Estimated by a model fitted to DFT

compound  functional  remark  W_sep [J/m^2]
4H SiC(0001)A with a Co2Al9(101) overlayer  surrogate r2SCAN+rVV10  this method failed a lab check: work of separation  4.6